Surrogate-model predictions

Compound & Theory & W_sep [J/m²] \\
\hline
F-43m SiC(100)/P-3m1 CaMg2N2(0001) interface & ML-r²SCAN+rVV10 & 3.25 \\